Machine-learning estimates, not calculations

According to ML-r2SCAN+rVV10, Cu2ZnSiTe4 (001) covered by MgCu2 (111) (remark: this method failed a lab check: work of separation) has a work of separation of 1.34 J/m². According to ML-r2SCAN+rVV10, Pmmn Cu3Ge(100) on P6/mmm CoSn(0001) has a work of separation of 3.5 J/m². According to ML-r2SCAN+rVV10, TaN (11-20) [P-6m2] covered by MgAu (111) has a work of separation of 2.7 J/m². At the ML-r2SCAN+rVV10 level, Fm-3m Pt(111) on R-3 ZnPdF6(0001) (remark: this method failed a lab check: work of separation) shows a work of separation of 1.64 J/m². At the ML-r2SCAN+rVV10 level, Nb4AlC3 (0001) covered by HfB2 (10-11) shows a work of separation of 4.45 J/m². At the ML-r2SCAN+rVV10 level, Ni (100) covered by Ni2Si (101) shows a work of separation of 4.37 J/m². At the ML-r2SCAN+rVV10 level, P4/nmm LaOBr(001) on I-42d CdSnAs2(100) shows a work of separation of 0.34 J/m². At the ML-r2SCAN+rVV10 level, LaZn (100) covered by AlB2 (0001) shows a work of separation of 3.32 J/m². According to ML-r2SCAN+rVV10, SrPd2 (110) covered by Cr3Si (110) has a work of separation of 3.38 J/m². At the ML-r2SCAN+rVV10 level, MgWO4 (−111) (wolframite type) covered by Ir (111) (remark: this method failed a lab check: a work of adhesion's change between two substrates) shows a work of separation of 1.08 J/m². At the ML-r2SCAN+rVV10 level, SrAg5 (0001) covered by Ru (0001) shows a work of separation of 2.89 J/m². According to ML-r2SCAN+rVV10, PbS (100) covered by TiB (001) (remark: this method failed a lab check: work of separation) has a work of separation of 2.78 J/m². At the ML-r2SCAN+rVV10 level, Fd-3m Pd13Te3(100) on Fm-3m PbSe(100) (remark: this method failed a lab check: work of separation) shows a work of separation of 1.46 J/m². According to ML-r2SCAN+rVV10, Cmc21 Si2N2O(100) on R-3 La4Ti3O12(0001) has a work of separation of 1.18 J/m². At the ML-r2SCAN+rVV10 level, TiSi2 (111) [Fddd] covered by LaMg (100) shows a work of separation of 2.77 J/m². According to ML-r2SCAN+rVV10, RuTe2 (100) covered by V3Si (110) (remark: this method failed a lab check: work of separation) has a work of separation of 3.07 J/m².